Task: estimate the ML-r2SCAN with HSE06's shift result for glassy titanium tellurium oxynitride (Ti0.5Te0.5O1.797N0.135) (remark: a learned potential made the glass; this method failed a lab check).
Answer: predicted E_Tauc 3.4 eV

Task: estimate the ML-r²SCAN result for Ta3Tl deposited on amorphous ZrO2 (remark: a learned potential made the glass; this method failed a lab check).
Answer: gate electrode EWF 4.0 eV

Q: What does ML-r2SCAN+rVV10 give for Ga3InHf4Sb3PSe24 (P21/c, monoclinic)?
A: The enthalpy of formation is -0.8 eV per atom.

Task: estimate the ML-r2SCAN+rVV10 result for amorphous Al49Sn48Mg3 oxide (remark: a learned potential made the glass).
Answer: per-atom formation energy -2.4 eV per atom

Q: What does ML-r2SCAN with hybrid band edges give for amorphous Lu2O3 in contact with Si (remark: a learned potential made the glass; this method failed a lab check)?
A: The electron injection barrier is 1.6 eV.

Q: What does ML-r2SCAN+rVV10 give for the Al (001)–Ti2N (101) (anti-rutile structure) interface (remark: this method failed a lab check)?
A: The interfacial work of separation is 2.8 J/m^2.

Q: What does ML-r2SCAN+rVV10 give for amorphous Si30Te43Sb27 (remark: a learned potential made the glass)?
A: The elastic modulus (E) is 24 GPa.

Task: estimate the ML-r2SCAN+rVV10 with HSE06 band edges result for ML ZrNCl on a Pb (100) electrode (remark: this method failed a lab check).
Answer: Schottky barrier to the conduction band 0.2 eV

Q: What does ML-r²SCAN give for AuYCaSi3 (Fmmm, orthorhombic)?
A: The G is 58 GPa.

Q: What does ML-r²SCAN give for Rh6Pt15Pd3Zn8Y6 (P3m1, trigonal)?
A: The enthalpy of formation is -0.8 eV per atom.

Task: estimate the ML-r2SCAN+rVV10 with HSE06 band edges result for CaAgAs (0001)/Ba2SnO4 (001).
Answer: valence band offset Ev(film) − Ev(substrate) 3.8 eV

Q: What does ML-r2SCAN+rVV10 with HSE06 band edges give for ML MoSe2 on a Rh (111) electrode (remark: this method failed a lab check)?
A: The Schottky barrier to the conduction band is 0.9 eV.

Q: What does ML-r²SCAN give for Ga6Er11Ge4 (I4/mmm, tetragonal) (remark: 4f levels left out)?
A: The predicted VBM–CBM gap is 0.0 eV.

Task: estimate the ML-r²SCAN result for Eu2Rh7 (R-3m).
Answer: Drude plasma energy ħΩ_p 3.3 eV

Task: estimate the ML-r2SCAN+rVV10 result for glassy Se0.58S0.23Ge0.19 (remark: a learned potential made the glass).
Answer: per-atom formation energy -0.1 eV per atom

Q: What does ML-HSE give for Zn2BaF6 (C2/m, monoclinic)?
A: The predicted VBM–CBM gap is 6.8 eV.

Task: estimate the ML-r2SCAN+rVV10 with HSE06 band edges result for the Pt (001)–Y2O3 (110) (bixbyite structure) interface.
Answer: Schottky barrier to the conduction band 3.0 eV

Q: What does ML-r2SCAN with HSE06 band edges give for Ca on the Cu site in BiCuCa2S4 (Fmm2, orthorhombic) (remark: further charges may be stable)?
A: The donor level (+1/0) above Ev is 1.4 eV.

Q: What does ML-r2SCAN+rVV10 give for GaCa3NaAs2Se2 (P21/c, monoclinic)?
A: The predicted VBM–CBM gap is 1.4 eV.

Task: estimate the ML-r2SCAN with HSE06 band edges result for a substitutional Nb impurity at the Hf site in HfKS2F (P21/m, monoclinic) (remark: further charges may be stable).
Answer: donor level (+1/0) above Ev 1.6 eV

Q: What does ML-r2SCAN with HSE06 band edges give for Nb3Pb on O-terminated diamond(110) (remark: this method failed a lab check)?
A: The Schottky barrier to the conduction band is 3.7 eV.

Q: What does ML-HSE06 + SOC give for In0.5Ga0.5P/Si0.59375Ge0.40625 on GaP0.75Sb0.25(001) (remark: this method failed a lab check)?
A: The conduction band offset Ec(second layer) − Ec(first layer) is -0.4 eV.

Q: What does ML-HSE06 + SOC give for an Al0.75Ga0.25As0.875Sb0.125/Ge heterostructure, pseudomorphic on GaAs(001) (remark: this method failed a lab check)?
A: The conduction band offset Ec(second layer) − Ec(first layer) is -0.1 eV.

Q: What does ML-r2SCAN+rVV10 give for an IrF3 (10-11)/NbB (010) junction (remark: this method failed a lab check)?
A: The interfacial work of separation is 4.5 J/m^2.